Properties predicted by machine learning for known or invented materials (not calculations).

[an ML model of a learned potential] a-Al–Se–S (13 at.% Al, 69 at.% Se and 18 at.% S): density = 3.6 g/cm³
[ML-r2SCAN+rVV10 with HSE06 band edges] Zr₂SeO₃ (#12), selenium-site arsenic (AsSe) (remark: further charges may be stable): transition level above valence band (+1/0) = 0.6 eV